compound, space group, method, result
Sc4CPoSb, Cmcm, ML-r2SCAN, resistivity times mean free path 23.9 ×10⁻¹⁶ Ω m²
MgNi5P2, Immm, ML-r2SCAN, reflectance (dip in reflectance) 40.9 %